monoclinic Mg₂Cd₄Ga₃Cu₃Te₁₂ in C2/c by ML-r2SCAN => mean lattice thermal conductivity with one isotope of each element at 300 K by the Boltzmann equation in r2SCAN 2.6 W/(m K)
Y2Sc3In2Rh2 in I4/mmm by ML-PBEsol => phonon-limited resistivity at 300 K 57 μΩ cm
orthorhombic Ac₂Se₃ in Fddd, neutral Ac monovacancy, μ_Ac at the Ac-rich limit by ML-r2SCAN => formation energy 8.7 eV
monoclinic LiGdCuO₃ in C2/m by ML-HSE06 => predicted band gap 3.2 eV
rhombohedral K₂BaGa₆SnSb in R3̄ by ML-HSE06 with spin-orbit coupling => predicted band gap 0.0 eV
MoSSe monolayer (Se side down) contacted by Pb(110) by ML-r2SCAN+rVV10 => unrelaxed work of separation 0.4 J/m²
Sr3V9Fe2Cl2O22 in I4/mmm by ML-r2SCAN+U+rVV10 => electron effective mass 6 electron masses
triclinic C₈H₉I₃O₂Te in P1̄, (13̄0) surface plane by an ML model of the study of adsorption in HSE06+D4 (starting from r2SCAN's structures) => adsorption energy of H by HSE06+D4 0.4 eV
AgInSnSe4 in Imma, (121) surface by ML-r2SCAN => ionization energy 5.7 eV
monoclinic CuBeGaSe₃ in Cc by ML-r2SCAN => formation energy -0.7 eV per atom
tetragonal In₂NSb in I4̄2d, (102) surface plane by ML-r2SCAN+rVV10 => surface energy 0.7 J/m²
Sc impurity in Ni at T = 500 K by ML-r2SCAN => free energy of segregation to grain boundaries -1.0 eV